# Predictions of a model fitted to DFT for possibly hypothetical materials

We ran ML-r²SCAN on the dilute limit of S doping in Au and found that its E_sol relative to the pure solute element is 1.44 eV.

We ran ML-r²SCAN on the (0001) surface plane of F₆SiTl₂ (R3̄m) and found that its ionisation energy is 7.14 eV.

We ran ML-HSE on an aluminum vacancy (V_Al) in AlNbO₄ (P1̄) (remark: further charges may be stable) and found that its ε(0/-) − Ev is 1.66 eV.

We ran ML-r²SCAN on AlGaSb₂ (110) with a MgLa overlayer and found that its interface energy is -1.50 J m⁻².

We ran an ML model of the study of adsorption in HSE06 (starting from r2SCAN's structures) on the (010) surface plane of CaEu₇Ga₈Ge₈Zn₁₆ (Cm) and found that its ΔE_H* (HSE06) is -0.47 eV.

We ran ML-r²SCAN on amorphous La69Al17Zr14 oxide (remark: a learned potential made the glass) and found that its static dielectric constant is 23.5.

When TiO2-terminated BaTiO₃ (001) with a CuPd (110) overlayer is calculated with ML-r2SCAN+rVV10 with HSE06 band edges, the n-type Schottky barrier height is 0.25 eV.

We ran ML-r²SCAN on amorphous Co45B22Y33 (remark: a learned potential made the glass; the modulus is about 15% above a fully relaxed glass's) and found that its Young's modulus (Y) is 83 GPa.

We ran ML-r2SCAN with HSE06 band edges on WIr3 on Si(001), with segregated Cl (remark: this method failed a lab check) and found that its n-type Schottky barrier height is 0.58 eV.

When the (011̄2) surface plane of Ge₂N₉Ti₆ (R3̄m) is calculated with ML-r²SCAN, the surface energy γ is 1.47 J m⁻².

When CrMgN₄Zn₂ (Pmn2₁) (at 300 K) is calculated with ML-r²SCAN, the isotopically pure lattice thermal conductivity is 25.7 W/(m K).

When Cr₄CuS₈V (Pmma) is calculated with ML-r2SCAN+rVV10, the average linear thermal expansion coefficient at room temperature is 8.4 10⁻⁶/K.

When Cu₃Sc₂Zn (P6₃/mmc) is calculated with ML-r²SCAN, the predicted bandgap is 0.00 eV.

We ran ML-r2SCAN+rVV10 on Ta₃N₅ (110) with an Al₃Sc (111) overlayer (remark: this method failed a lab check) and found that its work of separation W_sep is 1.66 J m⁻².

When amorphous Si₀.₉₁Zr₀.₀₉O₀.₂₁₁N₁.₁₉₃ is calculated with ML-r2SCAN+rVV10 (remark: a learned potential made the glass), the formation energy per atom is -1.37 eV atom⁻¹.

We ran ML-r2SCAN+rVV10 on P-3m1 CaMg2Sb2(0001) on P63/mmc Rb3Sb(10-10) (remark: this method failed a lab check) and found that its work of separation W_sep is 0.49 J m⁻².